# Learned estimates of DFT results for real and hypothetical materials (not simulated directly)

Formula	Symmetry	Case	Method	Remark	Result
CoSr₂SeO₆	No. 14	-	ML-HSE06, on the structure from r2SCAN+U	-	optical permittivity ε_opt 3.97
potassium tetrachromate	No. 7	-	ML-r²SCAN	-	formation energy from the elements -1.84 eV atom⁻¹
In₂CaAs₂	No. 14	Pt replacing Ca	ML-r2SCAN with HSE06 band edges	further charges may be stable	(0/-) CTL above the VBM 0.40 eV
1L-GaS supported on Tl(0001)	-	-	ML-r2SCAN+rVV10	-	ideal work of separation (unrelaxed) 0.32 J/m^2